Estimated by a model fitted to DFT

Crystal  Method  Remark  Result
film of tetragonal CoPt(101) on orthorhombic Ag₃Sn(100)  ML-predicted r²SCAN+rVV10  -  interface separation energy 2.55 J/m2
C2/c Pd5B2(201) on Pm-3m TbZn(110)  ML-predicted r²SCAN+rVV10  -  interface separation energy 3.32 J/m2
film of tetragonal Sr₄As₂O(001) on cubic PbS(100)  ML-predicted r²SCAN+rVV10  -  interface separation energy 0.77 J/m2
film of CsCl-type HoMg(110) on tetragonal Mo₂N(100)  ML-predicted r²SCAN+rVV10  -  interface separation energy 2.91 J/m2
film of ζ-Fe2N-type W₂C(101) on tetragonal CuAu(110)  ML-predicted r²SCAN+rVV10  -  interface separation energy 3.61 J/m2
Ni(111)/V-ended VB₂(0001) interface  ML-predicted r²SCAN+rVV10  this method has passed no lab check, and failed one on pairs that react  work of interfacial separation per unit area 5.47 J/m2
I41/amd WB(001) on P4/nmm NdOBr(001)  ML-predicted r²SCAN+rVV10  this method failed a lab check: work of separation  interface separation energy 0.26 J/m2
film of inverse perovskite Ti₃AlN(100) on cubic MgAg(100)  ML-predicted r²SCAN+rVV10  -  interface separation energy 2.24 J/m2
film of 3R-CuCrO₂(1-102) on cubic CaSe(100)  ML-predicted r²SCAN+rVV10  -  interface separation energy 0.63 J/m2
film of cubic CrN(100) on orthorhombic perovskite KNbO₃(100)  ML-predicted r²SCAN+rVV10  -  interface separation energy 0.68 J/m2
film of cubic LaMg(110) on rhombohedral Y₆WO₁₂(11-20)  ML-predicted r²SCAN+rVV10  this method failed a lab check: work of separation  interface separation energy 1.42 J/m2
Fd-3m LiZn(111) on Fm-3m K2SiF6(111)  ML-predicted r²SCAN+rVV10  this method failed a lab check: work of separation  interface separation energy 0.44 J/m2
film of cubic TiNiSn(110) on cubic RbI(110)  ML-predicted r²SCAN+rVV10  -  interface separation energy 0.58 J/m2
film of tetragonal YSi₂(001) on orthorhombic NbB(111)  ML-predicted r²SCAN+rVV10  -  interface separation energy 3.6 J/m2
film of β-Co(110) on cubic SrTiO₃(110)  ML-predicted r²SCAN+rVV10  this method failed a lab check: work of separation  interface separation energy 1.29 J/m2
film of face-centered cubic Au(110) on cubic CoSi(100)  ML-predicted r²SCAN+rVV10  -  interface separation energy 2.42 J/m2